Estimated by a model fitted to DFT

monoclinic hafnium oxide (space group P21/c), scandium-on-hafnium substitution next to a molybdenum-on-hafnium substitution by ML-estimated HSE06 hybrid DFT → pairing energy (Mo_Hf′ + Sc_Hf′ → (Mo_Hf-Sc_Hf)′′, positive = bound) -0.19 eV
4H-SiC (space group P63mc), F on C's site next to Mg on Si's site by estimated HSE06 hybrid DFT (remark: shallow levels aren't counted) → (+1/0) level relative to the valence band maximum 1.83 eV